Estimates only: a machine-learned model predicted what each named method would give, and no value below is a calculation or measurement. Some random noise has been added.

If surrogate r2SCAN+rVV10 is used for an overlayer of Na(110) on Sn-ended 211 MAX-type Zr2SnC(0001) with O at 5.6 atoms per nm² at the buried interface (remark: this method has passed no lab check, and failed one on pairs that react), the resulting relaxed separation work is about 1.14 J/m2.
The entry for Y2O3 containing Nb at a site normally held by Y and the Te-on-O substitution as nearest neighbours records the surrogate HSE06 complex binding energy (sum of the two neutral formation energies minus that of the neutral pair) as about 0.7 eV.
Going by surrogate r2SCAN, the interface segregation energy (referenced to the dopant inside the semiconductor, negative if the best interface site attracts it) for one Ag atom in an interstitial position at the interface that Si(001) forms with amorphous SiO1.22N0.52 (remark: an idealized interface; a learned potential made the glass) should be -1.2 eV.
Note that the surrogate r2SCAN separation energy per unit area (after relaxation, impurity kept on the side that minimizes the energy) for W(110) on Si-ended 312 MAX-type Ti3SiC2(0001) with 7.4e14 O atoms per square centimetre between them (remark: not checked against measurements) is 1.8 J/m2.
Surrogate r2SCAN interface segregation energy for interstitial S located at the SiGe(110)/Gd3Si5 boundary (remark: an idealized interface): -4.81 eV.
Surrogate HSE06 | one Mn atom in an interstitial position and W on the Ge sublattice side by side in Ge | defect binding energy (pair and separate parts all uncharged, positive means bound) | 2.47 eV
The surrogate r2SCAN prediction for the interfacial segregation energy (energy at the preferred interface site, taking the semiconductor interior as zero) of an interface between W and SiGe(001) containing Zn substituting for Si (remark: an idealized interface) is -0.6 eV.
For the defect-pair binding energy for the Cr interstitial and substitutional Sr on the Ge site on neighbouring sites in SiGe, ordered as zinc blende (the real alloy is random) (remark: all defects neutral), the surrogate HSE06 value is 2.3 eV.
We report the surrogate HSE06 defect-pair binding energy (all species neutral, positive for attraction) for the Cl-on-Ge substitution and a single Cl interstitial on neighbouring sites in Ge (Fd-3m) as 2.5 eV.
Result for the 1NN complex of Se on the S sublattice with Nb occupying one Zn site in ZnS (F-43m) (remark: all defects neutral), surrogate HSE06 level, binding energy: about 0.7 eV.
The interface segregation energy obtained with surrogate r2SCAN for an interstitial C atom at the Si(001) face beneath a layer of amorphous Ta0.7Ga0.3O2.2 (remark: an idealized interface; a learned potential made the glass) is -3.0 eV.
The predicted pairwise binding energy for one Hf atom in an interstitial position adjacent to the Pd_Hf substitutional defect in HfSiO4 (remark: all defects neutral), using surrogate HSE06, is about 10.8 eV.
If you need the interstitial binding energy (relative to the existing neutral cluster and a distant neutral interstitial, positive if bound) for the complex formed when Cl at an interstitial site joins a vacancy whose nearest neighbours include one N in Ge, surrogate HSE06 gives 3.4 eV.
This section concerns a vacant N site next to Ag at a site normally held by B in bulk hexagonal BN, whose neutral complex binding energy in surrogate HSE06 is 7.7 eV.
Method: surrogate HSE06; property: defect-defect binding energy; structure: the Mo_Ge substitutional defect adjacent to B on a host lattice site in Ge (remark: all defects neutral); value: 0.15 eV.
Surrogate HSE06 puts the defect-pair binding energy for the Na interstitial directly beside the W interstitial in SiGe (F-43m) (remark: all defects neutral) at about 0.69 eV.
Surrogate r2SCAN+rVV10 puts the interfacial work of separation (both surfaces relaxed, impurity retained by the one that binds it more strongly) for a film of Ba(110) on CuAl2-type Ta2Si(112) with C at a coverage of 3/4 ML at the interface (remark: this method has passed no lab check, and failed one on pairs that react) at about 2.4 J/m2.
The value we adopt for the surrogate r2SCAN solute segregation energy (energy with the dopant at its preferred interface site less that with it in the semiconductor) of the Ru interstitial placed at the ZrRh3-on-Si(001) interface (remark: an idealized interface) is -2.8 eV.
